Estimates from a network trained on simulations for materials that may not exist (not calculations):

Compound	Symmetry	System	Method	Result
Ba<sub>3</sub>InPt<sub>12</sub>Si<sub>6</sub>Zr<sub>3</sub>	P4/mmm, no. 123	-	ML-r2SCAN	predicted band-gap energy 0.00 eV
Br<sub>3</sub>CdRb (101) surface	Pnma, no. 62	from the bulk band edges	ML-r2SCAN+rVV10	valence band maximum below the vacuum level 6.87 eV